Within ML-DFT-r2SCAN, gadolinium gallium oxide (GdGaO3) [P63cm, #185] is found to have a phonon free energy F_ph(600 K) of -55 meV atom⁻¹.

Within ML-DFT-r2SCAN, CdSiAsP [I212121, #24] is found to have a phonon free energy F_ph(600 K) of -125 meV atom⁻¹.

C4H8I2CoPo2 [C2/c] was studied in ML-r2SCAN+rVV10, where its phonon free energy F_ph(600 K) equals 58 meV atom⁻¹.

Within ML-DFT-r2SCAN, CuInSeS [Cc, #9] is found to have a phonon free energy F_ph(600 K) of -174 meV atom⁻¹.

hafnium zirconium tantalum phosphide (HfZr5Ta3P4) [P31m, #157] was studied in ML-DFT-r2SCAN, where its phonon free energy F_ph(600 K) equals -127 meV atom⁻¹.

NaInSe2 [P63/mmc] was studied in ML-DFT-r2SCAN, where its phonon free energy F_ph(600 K) equals -197 meV atom⁻¹.

Within ML-DFT-r2SCAN, strontium palladium phosphide (SrPd2P2) [I4/mmm, #139] is found to have a phonon free energy F_ph(600 K) of -169 meV atom⁻¹.

Within ML-DFT-r2SCAN, Ag2CuPS4 [I-4, #82] is found to have a phonon free energy F_ph(600 K) of -157 meV atom⁻¹.

Within ML-DFT-r2SCAN, Y2ScInMo2O12 [P2/c, #13] is found to have a phonon free energy F_ph(600 K) of -43 meV atom⁻¹.

Within ML-r2SCAN+rVV10, SiSnB [Pm] is found to have a phonon free energy F_ph(600 K) of -62 meV atom⁻¹.

NiSiO3 [R-3] was studied in ML-r2SCAN+U, where its phonon free energy F_ph(600 K) equals 14 meV atom⁻¹.

Within ML-DFT-r2SCAN, Ho2P9H2RhO28 [P-1, #2] is found to have a phonon free energy F_ph(600 K) of 19 meV atom⁻¹.